1. Cr3Ba on amorphous HfO2: ML-r²SCAN (remark: a learned potential made the glass; this method failed a lab check) effective work function of the metal on the dielectric 3.30 eV
2. a-Al$_{2}$O$_{3}$ covered by largely disordered Ta$_{3}$Tl, with 7 interfacial O atoms per nm²: ML-r²SCAN (remark: a learned potential made the glass; this method failed a lab check) effective work function of the metal on the dielectric 4.13 eV